Surrogate-model predictions

Q: What does ML-estimated r2SCAN+rVV10 give for the α-V2C(110)/cubic Mo3Ga(110) interface?
A: The work of separation W_sep is 6.46 J/m².

Task: estimate the ML-estimated r2SCAN+rVV10 result for the cubic Co2MnSi(110)/cubic CaS(100) interface (remark: this method failed a lab check: work of separation).
Answer: work of separation W_sep 0.83 J/m²

Task: estimate the ML-estimated r2SCAN+rVV10 result for the WC-type MoP(10-10)/orthorhombic Te2SO7(010) interface (remark: this method failed a lab check: work of separation).
Answer: work of separation W_sep 0.21 J/m²

Q: What does ML-estimated r2SCAN+rVV10 give for F-43m SiC(110) on I4/mmm Sr3Ti2O7(001)?
A: The work of separation W_sep is 1.48 J/m².

Q: What does ML-estimated r2SCAN+rVV10 give for the tetragonal Ta3B2(100)/cubic C(111) interface (remark: this method failed a lab check: work of separation)?
A: The work of separation W_sep is 5.43 J/m².

Task: estimate the ML-estimated r2SCAN+rVV10 result for the bcc Ra(100)/TiO2(100) (P42/mnm) interface (remark: this method failed a lab check: work of separation).
Answer: work of separation W_sep 1.2 J/m²

Task: estimate the ML-estimated r2SCAN+rVV10 result for the tetragonal Zr2Ni(101)/ε-GaSe(0001) interface (remark: this method failed a lab check: work of separation).
Answer: work of separation W_sep 1.48 J/m²

Task: estimate the ML-estimated r2SCAN+rVV10 result for the hexagonal AuSn(0001)/C49 ZrSi2(001) interface.
Answer: work of separation W_sep 2.11 J/m²